Surrogate-model predictions

Q: What does ML-r²SCAN+rVV10 give for TaGe2(10-10) [P6222] grown on VH2(111) [Fm-3m]?
A: The ideal work of separation is 2.26 J m-2.

Q: What does ML-r²SCAN+rVV10 give for Sr(10-11) [P63/mmc] grown on SrO(100) [Fm-3m] (remark: this method failed a lab check: work of separation)?
A: The ideal work of separation is 0.53 J m-2.

Q: What does ML-r²SCAN+rVV10 give for the Ce(111)/Ta-ended tungsten carbide-structured TaN(0001) interface (remark: this method has passed no lab check, and failed one on pairs that react)?
A: The ideal work of separation is 3.64 J m-2.

Task: estimate the ML-r²SCAN+rVV10 result for R-3m NaRhO2(10-14) on I4/mmm K2HgO2(001).
Answer: ideal work of separation 0.35 J m-2

Task: estimate the ML-r²SCAN+rVV10 result for CaZn2P2(10-11) [P-3m1] grown on BiOBr(001) [P4/nmm].
Answer: ideal work of separation 0.39 J m-2

Q: What does ML-r²SCAN+rVV10 give for Im-3m Li(110) on R-3m NaInSe2(01-12) (remark: this method failed a lab check: work of separation)?
A: The ideal work of separation is 2.02 J m-2.

Task: estimate the ML-r²SCAN+rVV10 result for MgB2(10-11) [P6/mmm] grown on Mo(110) [Im-3m].
Answer: ideal work of separation 4.24 J m-2

Q: What does ML-r²SCAN+rVV10 give for SrMg(110) [Pm-3m] grown on TaMoN(001) [P4/nmm]?
A: The ideal work of separation is 1.51 J m-2.

Q: What does ML-r²SCAN+rVV10 give for CoGa(110) [Pm-3m] grown on Ir(111) [Fm-3m]?
A: The ideal work of separation is 4.67 J m-2.

Task: estimate the ML-r²SCAN+rVV10 result for P-6m2 NbN(10-11) on P63/mmc PtSn(10-11).
Answer: ideal work of separation 3.14 J m-2

Task: estimate the ML-r²SCAN+rVV10 result for TiSi2(001) [Fddd] grown on PdTe2(0001) [P-3m1].
Answer: ideal work of separation 1.51 J m-2

Task: estimate the ML-r²SCAN+rVV10 result for ZrB12(100) [Fm-3m] grown on ZrMo2(110) [Fd-3m].
Answer: ideal work of separation 5.09 J m-2

Q: What does ML-r²SCAN+rVV10 give for ScVO4(101) [I41/amd] grown on InSb(110) [F-43m]?
A: The ideal work of separation is 0.46 J m-2.

Q: What does ML-r²SCAN+rVV10 give for AuSn(10-10) [P63/mmc] grown on YMg(100) [Pm-3m]?
A: The ideal work of separation is 2.79 J m-2.

Task: estimate the ML-r²SCAN+rVV10 result for Cr3C2(001) [Pnma] grown on Ti8C5(01-12) [R-3m].
Answer: ideal work of separation 4 J m-2

Task: estimate the ML-r²SCAN+rVV10 result for AuSn4(010) [Ccce] grown on YPo(100) [Fm-3m].
Answer: ideal work of separation 1.26 J m-2

Q: What does ML-r²SCAN+rVV10 give for I41/amd Sn(101) on I4/mmm Ba2PbO4(110) (remark: this method failed a lab check: work of separation)?
A: The ideal work of separation is 1.22 J m-2.

Q: What does ML-r²SCAN+rVV10 give for ZrIr3(100) [Pm-3m] grown on ZnIn2Se4(100) [I-4] (remark: this method failed a lab check: work of separation)?
A: The ideal work of separation is 2.7 J m-2.

Task: estimate the ML-r²SCAN+rVV10 result for the K(110)/Sn-ended SrSnO3(010) interface (remark: this method failed a lab check: a work of adhesion's change between two substrates).
Answer: ideal work of separation 1.56 J m-2

Task: estimate the ML-r²SCAN+rVV10 result for MoB(001) [I41/amd] grown on YAg(100) [Pm-3m].
Answer: ideal work of separation 3.59 J m-2

Q: What does ML-r²SCAN+rVV10 give for BaSnO3(100) [Pm-3m] grown on CrSBr(001) [Pmmn]?
A: The ideal work of separation is 0.34 J m-2.

Q: What does ML-r²SCAN+rVV10 give for MgB4(101) [Pnma] grown on AlSb(110) [F-43m]?
A: The ideal work of separation is 1.47 J m-2.

Q: What does ML-r²SCAN+rVV10 give for ScSb(100) [Fm-3m] grown on NbB2(10-11) [P6/mmm]?
A: The ideal work of separation is 1.96 J m-2.

Q: What does ML-r²SCAN+rVV10 give for YPt2(111) [Fd-3m] grown on ZnSiO3(100) [C2/c] (remark: this method failed a lab check: work of separation)?
A: The ideal work of separation is 3.32 J m-2.

Task: estimate the ML-r²SCAN+rVV10 result for Nb3B4(001) [Immm] grown on BaMoO3(100) [Pm-3m].
Answer: ideal work of separation 3.2 J m-2

Task: estimate the ML-r²SCAN+rVV10 result for LuPO4(100) [I41/amd] grown on InAs(110) [F-43m].
Answer: ideal work of separation 0.78 J m-2

Q: What does ML-r²SCAN+rVV10 give for InSe(0001) [R3m] grown on CaMg2Bi2(0001) [P-3m1]?
A: The ideal work of separation is 0.32 J m-2.

Task: estimate the ML-r²SCAN+rVV10 result for MoGe2(100) [Pnma] grown on Ru7B3(11-20) [P63mc].
Answer: ideal work of separation 3.99 J m-2

Task: estimate the ML-r²SCAN+rVV10 result for La(100) [Fm-3m] grown on CoGa3(001) [P42/mnm].
Answer: ideal work of separation 2.85 J m-2

Task: estimate the ML-r²SCAN+rVV10 result for SrCu2O2(100) [I41/amd] grown on WS2(0001) [P63/mmc].
Answer: ideal work of separation 0.69 J m-2

Task: estimate the ML-r²SCAN+rVV10 result for NbC(100) [Fm-3m] grown on Ta4N5(100) [I4/m].
Answer: ideal work of separation 2.2 J m-2

Q: What does ML-r²SCAN+rVV10 give for SrF2(110) [Fm-3m] grown on NbFeSb(110) [F-43m]?
A: The ideal work of separation is 0.93 J m-2.